Calculated results with some random noise added

| Compound | Symmetry | Case | Functional | Remark | Result |
|---|---|---|---|---|---|
| β-Ga2O3 | C2/m | F on O's site next to Li on Ga's site | approximate HSE06 | - | complex binding energy (EF = Ev + Eg/2, isolated defects minus complex) 1.9 eV |
| hafnium zirconate | Pc, #7 | substitutional yttrium impurity at the zirconium site complexed with a substitutional tungsten impurity at the hafnium site, modeled as an ordered alloy | approximate HSE06 | - | complex binding energy ((W(Hf)–Y(Zr)) (q = -1) formed from W(Hf) (q = 0) + Y(Zr) (q = -1), isolated defects minus complex) -0.05 eV |
| elemental silicon-I | - | copper interstitial complexed with a substitutional aluminum impurity | approximate HSE06 | - | complex binding energy (neutral defects, isolated defects minus complex) 2.07 eV |
| monoclinic zirconium(IV) oxide | P2_1/c, #14 | substitutional lanthanum impurity at the zirconium site complexed with a substitutional germanium impurity at the zirconium site | approximate HSE06 | the host may rearrange around Ge_Zr–La_Zr(+1) | complex binding energy ((Ge(Zr)–La(Zr)) (q = +1) formed from Ge(Zr) (q = +1) + La(Zr) (q = 0), isolated defects minus complex) 0.35 eV |
| 3C-carborundum | F-43m, #216 | silicon-site vacancy complexed with a substitutional aluminum impurity at the silicon site | approximate HSE06 | Al_Si–v_Si(-1) can rearrange into a lower defect; Al_Si–v_Si can rearrange into a lower defect; v_Si can rearrange into a lower defect | complex binding energy ((Al(Si)–V(Si)) (q = -1) formed from Al(Si) (q = -1) + V(Si) (q = 0), isolated defects minus complex) -0.1 eV |
| wurtzite gallium mononitride | - | substitutional calcium impurity at the gallium site complexed with a substitutional aluminum impurity at the gallium site | approximate HSE06 | - | complex binding energy ((Al(Ga)–Ca(Ga)) (q = +1) formed from Al(Ga) (q = 0) + Ca(Ga) (q = +1), isolated defects minus complex) 0.1 eV |
| 2H-tungsten(IV) selenide | - | substitutional rhenium impurity at the tungsten site complexed with a substitutional chlorine impurity at the selenium site | approximate HSE06 | the donor level of Re_W is probably too deep | complex binding energy ((Cl(Se)–Re(W)) (q = 0) formed from Cl(Se) (q = 0) + Re(W) (q = 0), isolated defects minus complex) 0.55 eV |
| corundum (aluminum(III) oxide) | - | substitutional nitrogen impurity at the oxygen site complexed with a substitutional gallium impurity at the aluminum site | approximate HSE06 | Ga_Al–N_O(+4) may not be converged; N_O(+4) may not be converged | complex binding energy ((Ga(Al)–N(O)) (q = +4) formed from Ga(Al) (q = 0) + N(O) (q = +4), isolated defects minus complex) 0.2 eV |
| indium gallium zinc oxide | P2/m, #10 | oxygen interstitial complexed with a substitutional tin impurity at the gallium site, modeled as an ordered alloy | approximate HSE06 | - | complex binding energy ((Sn(Ga)–O(i)) (q = -1) formed from Sn(Ga) (q = +1) + O(i) (q = -2), isolated defects minus complex) 1.23 eV |
| baddeleyite-type hafnium(IV) oxide | - | substitutional titanium impurity at the hafnium site complexed with a substitutional indium impurity at the hafnium site | approximate HSE06 | - | complex binding energy ((In(Hf)–Ti(Hf)) (q = -1) formed from In(Hf) (q = -1) + Ti(Hf) (q = 0), isolated defects minus complex) -0.24 eV |
| boron nitride | F-43m, #216 | nitrogen-site vacancy complexed with a substitutional sulfur impurity at the nitrogen site | approximate HSE06 | S_N–v_N(-2) can rearrange into a lower defect; S_N–v_N(-2) has rearranged away from the named sites; S_N–v_N can rearrange into a lower defect; v_N can rearrange into a lower defect | complex binding energy ((S(N)–V(N)) (q = -2) formed from S(N) (q = +1) + V(N) (q = -1) + 2 e⁻, isolated defects minus complex) 3.66 eV |
| wurtzite ZnO | P63mc | Li on Zn's site next to Mg on Zn's site | approximate HSE06 | a level of Li_Zn(0) may be missing; Li_Zn probably holds its hole too weakly here | complex binding energy ((Li(Zn)–Mg(Zn)) (q = 0) formed from Li(Zn) (q = 0) + Mg(Zn) (q = 0), isolated defects minus complex) 0.08 eV |
| diamond-cubic germanium | - | fluorine interstitial complexed with a substitutional indium impurity | approximate HSE06 | - | complex binding energy ((In(Ge)–F(i)) (q = 0) formed from In(Ge) (q = -1) + F(i) (q = +1), isolated defects minus complex) 0.4 eV |
| rhombohedral lanthanum aluminium oxide | R-3c, #167 | substitutional nitrogen impurity at the oxygen site complexed with a substitutional calcium impurity at the lanthanum site | approximate HSE06 | - | complex binding energy ((Ca(La)–N(O)) (q = +2) formed from Ca(La) (q = -1) + N(O) (q = +3), isolated defects minus complex) 0.97 eV |
| rutile GeO2 | P42/mnm | As on Ge's site next to a vacancy of Ge | approximate HSE06 | As_Ge–v_Ge can rearrange into a lower defect; v_Ge(-4) may not be converged; v_Ge can rearrange into a lower defect | complex binding energy (n-type limit, EF = Ec, isolated defects minus complex) 1.99 eV |
| cubic gallium monophosphide | - | substitutional sulfur impurity at the phosphorus site complexed with a substitutional oxygen impurity at the phosphorus site | approximate HSE06 | the host may rearrange around O_P–S_P(0) | complex binding energy ((O(P)–S(P)) (q = 0) formed from O(P) (q = -1) + S(P) (q = +1), isolated defects minus complex) 1.09 eV |
| α-quartz silicon(IV) oxide | - | substitutional sulfur impurity at the oxygen site complexed with a substitutional arsenic impurity at the silicon site | approximate HSE06 | - | complex binding energy ((As(Si)–S(O)) (q = -1) formed from As(Si) (q = -1) + S(O) (q = 0), isolated defects minus complex) 1.3 eV |
| bixbyite diindium trioxide | - | substitutional tin impurity at the indium site complexed with a substitutional hafnium impurity at the indium site | approximate HSE06 | - | complex binding energy (neutral defects, isolated defects minus complex) -0.58 eV |
| tetragonal SrTiO3 | I4/mcm | F on O's site next to Nb on Ti's site | approximate HSE06 | sensitive to the host's soft mode; the perfect host can distort, which the reference lacks | complex binding energy (EF = Ev + Eg/2, isolated defects minus complex) -0.56 eV |
| beta-trisilicon tetranitride | P6_3/m, #176 | substitutional magnesium impurity at the silicon site complexed with a substitutional carbon impurity at the nitrogen site | approximate HSE06 | C_N–Mg_Si(+3) can rearrange into a lower defect; C_N–Mg_Si can rearrange into a lower defect | complex binding energy ((C(N)–Mg(Si)) (q = +3) formed from C(N) (q = +1) + Mg(Si) (q = 0) + 2 h⁺, isolated defects minus complex) 1.66 eV |
| wurtzite beryllium monoxide | P6_3mc, #186 | beryllium-site vacancy complexed with a substitutional boron impurity at the beryllium site | approximate HSE06 | - | complex binding energy ((B(Be)–V(Be)) (q = 0) formed from B(Be) (q = +1) + V(Be) (q = -1), isolated defects minus complex) 0.76 eV |
| magnesium monoxide | Fm-3m, #225 | substitutional nitrogen impurity at the oxygen site complexed with a substitutional nitrogen impurity at the oxygen site | approximate HSE06 | - | complex binding energy ((N(O)–N(O)) (q = -1) formed from N(O) (q = -1) + N(O) (q = 0), isolated defects minus complex) 0.71 eV |
| 2H-MoS2 | P63/mmc | C on S's site next to C on S's site | approximate HSE06 | - | complex binding energy (neutral defects, isolated defects minus complex) 0.68 eV |
| zinc-blende ZnSe | F-43m | In on Zn's site next to Li on Zn's site | approximate HSE06 | - | complex binding energy (n-type limit, EF = Ec, isolated defects minus complex) 0.57 eV |